Neither calculated nor measured, every value below is a machine-learned model's estimate of what the named method would find. Some random noise has been added.

Checked the ML-estimated HSE06 defect-pair binding energy for S substituting for Se paired with an extra S atom on the monolayer at nearest-neighbour distance in monolayer WSe2 (remark: all defects neutral) and got 0.3 eV.
The ML-estimated r2SCAN functional places the segregation energy (dopant energy at the best interface site minus that inside the semiconductor) for the B_i defect placed at the Mg2La-on-Si(111) interface (remark: an idealized interface) at -3.30 eV.
For the binding energy (separated minus paired, all defects neutral) for interstitial Zn as a nearest neighbour of the Pd_Cd substitutional defect in CdTe, the ML-estimated HSE06 value is 2.1 eV.
The ML-estimated r2SCAN+rVV10 work of separation (relaxed, with the impurity staying on whichever surface gives the lower energy) for a layer of Ba(110) on a substrate of rock salt-type TiC(110) with S at an areal density of 3.8 nm^-2 sandwiched between them (remark: this method has passed no lab check, and failed one on pairs that react) is 2.1 J/m².
The work of separation (relaxed, with the impurity staying on whichever surface gives the lower energy) for a film of Bi(0001) on WO3(-101) (monoclinic tungsten trioxide structure) with 9.7 atoms/nm² of Zr at the interface (remark: not checked against measurements), according to ML-estimated r2SCAN, is about 1.2 J/m2.
